Formula; Method; Remark; eWF [eV]
largely disordered Ni3Zr on amorphous ZrO2; ML-r²SCAN; "a learned potential made the glass; this method failed a lab check"; 3.81
Zn3W/amorphous hafnium silicate, with 7 interfacial O atoms per nm²; ML-r²SCAN; "a learned potential made the glass; this method failed a lab check"; 4.75
largely disordered Sc3Ir/amorphous hafnium oxide; ML-r²SCAN; "a learned potential made the glass; this method failed a lab check"; 3.42
largely disordered Sc3Ni/amorphous hafnium oxide; ML-r²SCAN; "a learned potential made the glass; this method failed a lab check"; 3.41